Surrogate-model predictions

| Compound | Symmetry | System | Method | Remark | Result |
|---|---|---|---|---|---|
| molybdenite (molybdenum disulphide) | P6_3/mmc | (C_S + Lu_Mo) complex | ML-HSE06 | - | association energy for Fermi level at the conduction band minimum (positive = bound) -0.38 eV |
| 4H-silicon carbide | - | (F_C + Li_i) complex | estimated HSE06 | - | association energy for F_C^-1 + Li_i^+1 -> (F_C–Li_i)^0 (positive = bound) 2.2 eV |
| monoclinic zirconium dioxide | - | (B_Zr + Nb_Zr) complex | estimated HSE06 | shallow levels aren't counted | trap level Et − Ev (+1/+2) 0.57 eV |
| wurtzite gallium(III) nitride | - | (Mn_Ga + Zn_Ga) complex | ML-HSE06 | - | association energy for Mn_Ga^+1 + Zn_Ga^-1 -> (Mn_Ga–Zn_Ga)^0 (positive = bound) 0.67 eV |
| diamond cubic silicon | Fd-3m | (Be_i + Si_i) complex | surrogate HSE06 | shallow levels aren't counted | trap level Et − Ev (0/+1) 0.54 eV |
| bixbyite In2O3 | Ia-3 | N on O's site next to Si on O's site | estimated HSE06 | shallow levels aren't counted | trap level Et − Ev (+1/+3) 2.32 eV |
| hafnon (hafnium orthosilicate) | - | (Ag_Hf + Si_Hf) complex | ML-predicted HSE06 | - | association energy for Ag_Hf^-1 + Si_Hf^0 -> (Ag_Hf–Si_Hf)^-1 (positive = bound) 0.78 eV |
| IGZO | P2/m | (Ca_In + La_Zn) complex, atomically ordered alloy | ML-predicted HSE06 | - | association energy for Ca_In^0 + La_Zn^+1 -> (Ca_In–La_Zn)^+1 (positive = bound) 0.16 eV |
| monoclinic gallium(III) oxide | - | (B_Ga + Mo_Ga) complex | ML-predicted HSE06 | - | association energy for B_Ga^0 + Mo_Ga^+1 -> (B_Ga–Mo_Ga)^+1 (positive = bound) 0.22 eV |
| gallium(III) arsenide | F-43m | diffusion of interstitial Mn, zinc-blende, q = 0 | estimated r2SCAN | - | migration barrier 0.42 eV |
| cubic gallium antimonide | - | (Ca_Ga + F_i) complex | surrogate HSE06 | - | association energy for neutral pair from neutral constituents (positive = bound) 0.76 eV |
| alpha-Al2O3 | R-3c | Ta on Al's site next to interstitial Cu | ML-predicted HSE06 | shallow levels aren't counted | trap level Et − Ev (-2/-1) 7.54 eV |
| monoclinic HfO2 | P21/c | Ca on Hf's site next to Cu on Hf's site | estimated HSE06 | - | association energy for Ca_Hf^-2 + Cu_Hf^-3 -> (Ca_Hf–Cu_Hf)^-5 (positive = bound) -0.95 eV |
| diamond (carbon) | - | (Ge_C + Va_C) complex | ML-estimated HSE06 | shallow levels aren't counted | trap level Et − Ev (-2/-1) 3.04 eV |
| cubic calcium fluoride | - | (Hf_Ca + O_F) complex | surrogate HSE06 | shallow levels aren't counted | trap level Et − Ev (-1/0) 8.53 eV |
| germania | P4_2/mnm | vacancy-assisted diffusion of substitutional Ga on Ge sites, rutile, q = -5 | ML-estimated r2SCAN | - | migration barrier 2.5 eV |
| MgO | Fm-3m | B migration by the vacancy mechanism, rock-salt, on Mg's site, paired with a vacancy of Mg, charge -1 | surrogate r2SCAN | - | migration barrier 2.17 eV |
| wurtzite zinc(II) oxide | P6_3mc | (S_O + Cr_i) complex | ML-predicted HSE06 | shallow levels aren't counted | trap level Et − Ev (+2/+3) 0.58 eV |
| zinc(II) selenide | F-43m | vacancy-assisted diffusion of substitutional Ni on Zn sites, zinc-blende, q = -2 | ML-predicted HSE06 | - | migration barrier 1.58 eV |
| c-boron arsenide | - | (N_As + Ti_B) complex | ML-predicted HSE06 | shallow levels aren't counted | trap depth Ec − Et (-1/0) 0.5 eV |
| beta-silicon nitride | - | (B_Si + Re_Si) complex | ML-estimated HSE06 | - | association energy for B_Si^-1 + Re_Si^+2 -> (B_Si–Re_Si)^+1 (positive = bound) 1.39 eV |
| anatase titania | I4_1/amd | (Ti_O + Cr_i) complex | surrogate HSE06 | - | association energy for Ti_O^-1 + Cr_i^+1 -> (Ti_O–Cr_i)^0 (positive = bound) 1.24 eV |
| HfZrO4 | Pc | Hf on Zr's site next to interstitial Cr, an ordered alloy | ML-estimated HSE06 | - | association energy for Hf_Zr^0 + Cr_i^+1 -> (Hf_Zr–Cr_i)^+1 (positive = bound) 0.2 eV |
| InP | F-43m | Cr migration by the interstitial mechanism, zinc-blende, charge 0 | ML-estimated r2SCAN | - | migration barrier 0.75 eV |